Estimates from a network trained on simulations for materials that may not exist (not calculations)

Within ML-r²SCAN+rVV10, YBSe3 (Pm) is found to have an electron effective mass of 0.88 m_e. Within ML-r²SCAN+rVV10, Rb3Sb (Fm-3m) is found to have an electron effective mass of 0.168 m_e. TaO2F (Cc) was studied in ML-r²SCAN+U, where its electron effective mass equals 0.70 m_e. Within ML-HSE06 with spin-orbit coupling where it matters, over all directions, Sr2Cd3O5 (Pmn21) (carriers: both) is found to have an electron effective mass of 0.29 m_e. Within ML-r²SCAN+rVV10, Tl3AgNp2S6 (C2/m) is found to have an electron effective mass of 8.7 m_e. Within ML-r2SCAN, K4CdSb5O15Cl (P4) is found to have an electron effective mass of 0.37 m_e. C14H8Cd3N10S6 (P-1) was studied in ML-r²SCAN+rVV10, where its electron effective mass equals 8.1 m_e. Sr3Te2S4 (P2_1/c) was studied in ML-r2SCAN, where its electron effective mass equals 0.60 m_e. LiAsP2Se6 (C2) was studied in ML-r²SCAN+rVV10, where its electron effective mass equals 0.81 m_e. Within ML-r²SCAN+rVV10, RbY2AsTe2 (P63/mmc) is found to have an electron effective mass of 0.42 m_e. Ga5As2PS3 (Pmm2) was studied in ML-r2SCAN, where its electron effective mass equals 0.183 m_e. Within ML-r2SCAN, CsSr2Nb3O10 (P4/mmm) is found to have an electron effective mass of 0.45 m_e. Within ML-r²SCAN+rVV10, CuP4Se3Cl (P2_1/c) is found to have an electron effective mass of 1.82 m_e. Within ML-r2SCAN, Sr2PtIrO6 (C2/m) is found to have an electron effective mass of 7.0 m_e. BaLaYSnO6 (C2/m) was studied in ML-r2SCAN, where its electron effective mass equals 0.56 m_e. NaLaBr4 (P2/c) was studied in ML-r²SCAN+rVV10, where its electron effective mass equals 15.6 m_e.